Properties predicted by machine learning.

Formula; Space group; Theory; Remark; Result
Li₂MgMn₂Fe₃O₁₁; P2₁; ML-PBE0; without LO-TO splitting; highest optical phonon frequency at Γ 714 cm-1
cerium gallate; P6₃cm; ML-DFT-r2SCAN; -; static k value 16.6